Estimated by a model fitted to DFT

crystal, theory, remark, interfacial work of separation [J/m2]
Pm-3n V3Ge(100) on top of Fm-3m RbCl(100), surrogate r2SCAN+rVV10, this method failed a lab check: work of separation, 0.9